stack of two (ClO)2SeO4 monolayers / ML-r²SCAN+rVV10 (remark: this method failed a lab check) / W_sep: 0.204 J m⁻²
stack of two In2RhS2 monolayers / ML-r²SCAN+rVV10 (remark: this method failed a lab check) / W_sep: 0.427 J m⁻²
stack of two SnBi2Se4 monolayers / ML-r²SCAN+rVV10 (remark: this method failed a lab check) / W_sep: 0.297 J m⁻²
stack of two Pt2SbTe2 monolayers / ML-r²SCAN+rVV10 (remark: this method failed a lab check) / W_sep: 0.559 J m⁻²
stack of two CrTeS4 monolayers / ML-r²SCAN+rVV10 (remark: this method failed a lab check) / W_sep: 0.310 J m⁻²
stack of two Ta2NiSe6 monolayers / ML-r²SCAN+rVV10 (remark: this method failed a lab check) / W_sep: 0.336 J m⁻²
bilayer Ta2PdTe6 / ML-r²SCAN+rVV10 (remark: this method failed a lab check) / W_sep: 0.352 J m⁻²
stack of two TiNbTe4 monolayers / ML-r²SCAN+rVV10 (remark: this method failed a lab check) / W_sep: 0.371 J m⁻²
stack of two Ag2MoS4 monolayers / ML-r²SCAN+rVV10 (remark: this method failed a lab check) / W_sep: 0.244 J m⁻²
stack of two Ta3SiTe6 monolayers / ML-r²SCAN+rVV10 (remark: this method failed a lab check) / W_sep: 0.362 J m⁻²
bilayer LiAuI4 / ML-r²SCAN+rVV10 (remark: this method failed a lab check) / W_sep: 0.247 J m⁻²
stack of two VBr2 monolayers / ML-r²SCAN+rVV10 (remark: this method failed a lab check) / W_sep: 0.205 J m⁻²